formula  symmetry  case  method  result
thorium (Th)  I4/mmm, tetragonal  (110) face  ML-r2SCAN  r2SCAN-calculated fluorine adsorption energy ΔE_F -2.50 eV
HfRh(010) surface  Cmcm, orthorhombic  -  ML-RPBE  ΔE_N (RPBE) -0.79 eV
Tl2NiGeO6  P21/c  (10-1) surface  ML-r2SCAN  r2SCAN-calculated chlorine adsorption energy ΔE_Cl -0.01 eV
SrSb₂(100) surface  Pnma, orthorhombic  -  ML-r2SCAN  r2SCAN-calculated hydrogen adsorption energy ΔE_H 0.28 eV
Hf2BeSi  P21/m  (100) surface  ML-BEEF-vdW, on RPBE's structures  CH₃ adsorption energy (BEEF-vdW) 0.09 eV
Nb₆AuTe(100) surface  Cmcm, orthorhombic  -  an ML model of the study of adsorption in HSE06 (starting from r²SCAN's structures)  HSE06-calculated hydrogen adsorption energy ΔE_H -0.99 eV
Co₃Ag(0001) surface  P6₃/mmc, hexagonal  -  ML-RPBE  ΔE_ads(COOH) at the RPBE level -0.44 eV
SrNiIn₃(001) surface  Cmce, orthorhombic  -  an ML model of the study of adsorption in HSE06 (starting from r²SCAN's structures)  HSE06-calculated hydrogen adsorption energy ΔE_H -0.38 eV